{"compound": "SiO₂ with a La₃Nb metal gate", "method": "ML-r²SCAN", "remark": "a learned potential made the glass; this method failed a lab check", "effective work function [eV]": 3.1}
{"compound": "Ca₂ZnC₆", "space_group": "P3̄m1", "method": "ML-r2SCAN+rVV10", "predicted band gap E_g [eV]": 0.0}
{"compound": "Ce₂ZrO₆", "space_group": "P3̄m1", "system": "temperature: 300", "method": "ML-r²SCAN", "average lattice thermal conductivity κ_L at 300 K without isotope scattering (Boltzmann transport equation, r2SCAN) [W m-1 K-1]": 6}
{"compound": "CaZnF₄(112) (I4₁/a)/NiF₂(101) (P4₂/mnm) interface", "method": "ML-r2SCAN+rVV10 with HSE06 band edges", "valence band offset E_v(CaZnF₄) − E_v(NiF₂) [eV]": -1.8}
{"compound": "Nd₂O₂Se(011̄1) (P3̄m1)/ScVO₄(101) (I4₁/amd)", "method": "ML-r2SCAN+rVV10", "remark": "this method failed a lab check", "work of interfacial separation [J/m²]": 0.9}
{"compound": "CaHCl", "space_group": "P4/nmm", "method": "ML-r2SCANh", "remark": "without LO-TO splitting", "top zone-centre optical mode [cm⁻¹]": 1051}
{"compound": "gehlenite (Ca₂Al₂SiO₇)", "method": "ML-r²SCAN", "compression modulus [GPa]": 111}
{"compound": "a-Ti₀.₆₆Hf₀.₃₄O₂", "method": "ML-r2SCAN with HSE06's shift", "remark": "a learned potential made the glass; this method failed a lab check", "predicted Tauc band gap [eV]": 4.1}
{"compound": "Ba3Nb6Ge4O26", "space_group": "P-62m", "method": "ML-r²SCAN", "electron effective mass [m0]": 1.1}
{"compound": "La-doped Ag at 600 K", "method": "ML-r²SCAN", "grain-boundary segregation free energy ΔG_seg [eV]": -0.9}
{"compound": "GeAs₂", "space_group": "Pbam", "system": "point defect O_As, optimal growth conditions for forming the defect", "method": "ML-r2SCAN+rVV10 with HSE06 band edges", "remark": "further charges may be stable", "E_form (E_F at midgap) [eV]": 1.9}
{"compound": "(010) AlSAt surface", "space_group": "Pnma", "method": "ML-r2SCAN+rVV10", "E_vac − E_VBM [eV]": 6.0}